ML estimates for known or invented materials (not first-principles results):

We ran ML-r2SCAN+rVV10 on the 1L-GaTe/HfN(100) interface and found that its unrelaxed work of separation W_sep is 1.22 J/m².

When the 1L-TiS₃/Al(111) interface is calculated with ML-r2SCAN+rVV10, the unrelaxed work of separation W_sep is 1.41 J/m².

We ran ML-r2SCAN+rVV10 on the 1L-PdSe₂/PtTe₂ interface and found that its unrelaxed work of separation W_sep is 0.31 J/m².

We ran ML-r2SCAN+rVV10 on the 1L-Bi₂Te₃/Co(10-10) interface and found that its unrelaxed work of separation W_sep is 2.18 J/m².